Estimates from a network trained on simulations for materials that may not exist.

According to ML-r2SCAN, Ca2ZrN2 [C2/m] has a ρ(300 K) of 30 micro-ohm cm.
At the ML-PBEsol level, Ba2Ga3Al [Fmmm] shows a ρ(300 K) of 94 micro-ohm cm.
According to ML-r2SCAN, Cr6InGa2PN2 [Cmcm] has a ρ(300 K) of 89 micro-ohm cm.
At the ML-r2SCAN level, SrMg4Ga2 [Cmmm] shows a ρ(300 K) of 13 micro-ohm cm.
At the ML-r2SCAN level, PtGe5 [I4/mcm] shows a ρ(300 K) of 46 micro-ohm cm.
According to ML-r2SCAN, Zr7Ta3Ni2N7 [P4/nmm] has a ρ(300 K) of 29 micro-ohm cm.
At the ML-PBEsol level, Y2Mg2In4Ga4Rh [I-4] shows a ρ(300 K) of 32 micro-ohm cm.
At the ML-PBEsol level, RaSc8As4Se6 [P2/m] shows a ρ(300 K) of 31 micro-ohm cm.
At the ML-r2SCAN level, Ca2Cu [Pnma] shows a ρ(300 K) of 18 micro-ohm cm.
According to ML-PBEsol, Ta4SiGe7 [C2] has a ρ(300 K) of 40 micro-ohm cm.
According to ML-r2SCAN, HfV2Se6 [P-1] has a ρ(300 K) of 156 micro-ohm cm.
At the ML-r2SCAN level, Sc2Al3 [Fdd2] shows a ρ(300 K) of 42 micro-ohm cm.
According to ML-r2SCAN, CaNiPb [P-62m] has a ρ(300 K) of 43 micro-ohm cm.
According to ML-r2SCAN, Sc4Se3S [Pm-3m] has a ρ(300 K) of 50 micro-ohm cm.
According to ML-r2SCAN, ZrWTc2 [Fm-3m] has a ρ(300 K) of 12 micro-ohm cm.
At the ML-PBEsol level, EuFe2P2 [Pbam] shows a ρ(300 K) of 72 micro-ohm cm.
At the ML-r2SCAN level, ThTi7B7N15 [P63/mcm] shows a ρ(300 K) of 68 micro-ohm cm.
At the ML-r2SCAN level, La5Mg4In4 [I4/m] shows a ρ(300 K) of 120 micro-ohm cm.
At the ML-PBEsol with spin–orbit coupling level, plutonium diselenide [Fm-3m] shows a ρ(300 K) of 80 micro-ohm cm.
According to ML-PBEsol with spin–orbit coupling, V12PtAl3 [Pmmm] has a ρ(300 K) of 163 micro-ohm cm.
According to ML-r2SCAN, CaNiSn2 [P4/nmm] has a ρ(300 K) of 25 micro-ohm cm.
At the ML-r2SCAN level, CsAlSn4Ge [I-4m2] shows a ρ(300 K) of 61 micro-ohm cm.
At the ML-r2SCAN level, BaPt5Ge2 [Pnma] shows a ρ(300 K) of 57 micro-ohm cm.
At the ML-PBEsol level, Sr4Pd5P5 [Cmcm] shows a ρ(300 K) of 45 micro-ohm cm.